Estimates for ideal, clean interfaces

According to surrogate r2SCAN+rVV10, Pnnm Zr2Se(110) on Fm-3m Au(110) has a work of separation per unit area of 3.29 J/m^2. At the surrogate r2SCAN+rVV10 level, a film of antifluorite K2S (111) on orthorhombic PbBr2 (001) shows a work of separation per unit area of 0.45 J/m^2. According to surrogate r2SCAN+rVV10, a film of 3C-Ag (111) on cubic LaS (100) has a work of separation per unit area of 1.29 J/m^2. At the surrogate r2SCAN+rVV10 level, a film of body-centered cubic Li (100) on rhombohedral Ni3C (10-14) shows a work of separation per unit area of 3.07 J/m^2. According to surrogate r2SCAN+rVV10, a film of cubic HoTe (100) on cubic CaSe (100) (remark: this method failed a lab check: work of separation) has a work of separation per unit area of 0.91 J/m^2. According to surrogate r2SCAN+rVV10, I41/amd HfSiO4(101) on F-43m YNiSb(110) has a work of separation per unit area of 1.57 J/m^2. According to surrogate r2SCAN+rVV10, a film of trigonal Te (10-10) on hexagonal InGaO3 (0001) has a work of separation per unit area of 0.32 J/m^2. According to surrogate r2SCAN+rVV10, Pbam Y4C5(110) on I-42d CuBS2(110) (remark: this method failed a lab check: work of separation) has a work of separation per unit area of 1.56 J/m^2. According to surrogate r2SCAN+rVV10, a film of L12 NbRh3 (110) on cubic SrPd2 (111) has a work of separation per unit area of 2.62 J/m^2. At the surrogate r2SCAN+rVV10 level, a film of A15 Cr3Si (100) on α-Co2Si (100) shows a work of separation per unit area of 5.13 J/m^2. According to surrogate r2SCAN+rVV10, a film of hexagonal Co (0001) on β-DyH2 (110) has a work of separation per unit area of 2.13 J/m^2. At the surrogate r2SCAN+rVV10 level, Ru(0001) on ZrO2(210) (polar orthorhombic hafnia structure) (remark: this method failed a lab check: a work of adhesion's change between two substrates) shows an interface separation energy of 1.37 J/m^2. According to surrogate r2SCAN+rVV10, Pnnm FeP2(101) on F-43m CuBr(100) has a work of separation per unit area of 0.95 J/m^2. According to surrogate r2SCAN+rVV10, a film of hexagonal PtSb (10-10) on α-GaGeTe (0001) (remark: this method failed a lab check: work of separation) has a work of separation per unit area of 0.25 J/m^2. At the surrogate r2SCAN+rVV10 level, a film of hexagonal Zn (0001) on tetragonal TiGa3 (112) shows a work of separation per unit area of 1.67 J/m^2. According to surrogate r2SCAN+rVV10, a film of delafossite PtCoO2 (01-12) on hexagonal Ti2AlC (0001) has a work of separation per unit area of 5.12 J/m^2. According to surrogate r2SCAN+rVV10, P-3m1 Sc2C(0001) on Pm-3m ErMg(111) has a work of separation per unit area of 2.15 J/m^2. According to surrogate r2SCAN+rVV10, P63/mmc NiAs(10-10) on P63/mmc Sr(0001) has a work of separation per unit area of 2.22 J/m^2. According to surrogate r2SCAN+rVV10, Pnma Cr3C(010) on P63mc BeO(10-10) (remark: this method failed a lab check: work of separation) has a work of separation per unit area of 2.68 J/m^2. At the surrogate r2SCAN+rVV10 level, a film of tetragonal SrGa4 (101) on orthorhombic PdS2 (001) (remark: this method failed a lab check: work of separation) shows a work of separation per unit area of 0.94 J/m^2. At the surrogate r2SCAN+rVV10 level, I4/mmm In(101) on F-43m AlSb(111)B (remark: this method failed a lab check: work of separation) shows a work of separation per unit area of 0.94 J/m^2. According to surrogate r2SCAN+rVV10, a film of tetragonal MoSi2 (001) on rhombohedral KPrO2 (0001) (remark: this method failed a lab check: work of separation) has a work of separation per unit area of 0.39 J/m^2. According to surrogate r2SCAN+rVV10, a film of cubic PbF2 (111) on hexagonal BeO (11-20) has a work of separation per unit area of 0.83 J/m^2. According to surrogate r2SCAN+rVV10, I4/mcm Nb5Si3(100) on Pm-3n V3Sb(110) has a work of separation per unit area of 5.07 J/m^2. At the surrogate r2SCAN+rVV10 level, a film of orthorhombic Nb2C (100) on loellingite FeAs2 (010) (remark: this method failed a lab check: work of separation) shows a work of separation per unit area of 2.68 J/m^2. At the surrogate r2SCAN+rVV10 level, Fm-3m ScB12(110) on Pca21 ZrO2(100) (remark: this method failed a lab check: work of separation) shows a work of separation per unit area of 2.56 J/m^2. According to surrogate r2SCAN+rVV10, a film of tetragonal TiAl3 (001) on rhombohedral Bi2Te2Se (0001) (remark: this method failed a lab check: work of separation) has a work of separation per unit area of 1.26 J/m^2. According to surrogate r2SCAN+rVV10, the Al (001)/NiSi (111) (MnP type) interface (remark: this method has passed no lab check, and failed one on pairs that react) has an interface separation energy of 2.73 J/m^2. According to surrogate r2SCAN+rVV10, a film of face-centered cubic Al (111) on tetragonal Cu2WS4 (001) (remark: this method failed a lab check: work of separation) has a work of separation per unit area of 0.45 J/m^2. According to surrogate r2SCAN+rVV10, a film of Mn5Si3-type Ti5Si3 (10-10) on t-ZrO2 (001) (remark: this method failed a lab check: work of separation) has a work of separation per unit area of 2.73 J/m^2. At the surrogate r2SCAN+rVV10 level, a film of cubic Laves phase LuIr2 (110) on orthorhombic CaTi2O4 (001) shows a work of separation per unit area of 2.23 J/m^2. At the surrogate r2SCAN+rVV10 level, a film of cubic BeSe (110) on orthorhombic LaYO3 (001) shows a work of separation per unit area of 1.59 J/m^2.